Machine-learning estimates, not calculations

ML-estimated r²SCAN+rVV10 predicts that Sr3P4(010) with a MgO(100) overlayer has an interfacial work of separation of 0.5 J m-2.